{"compound": "magnesium/β-Ga2O3(100) stack", "method": "ML-r2SCAN with HSE06 band edges", "remark": "this method failed a lab check", "hole Schottky barrier [eV]": 4.23}
{"compound": "BaTb2Ag8P6", "space_group": "Cm, monoclinic", "method": "ML-r²SCAN", "ratio of bulk to shear moduli (K/G)": 2.37}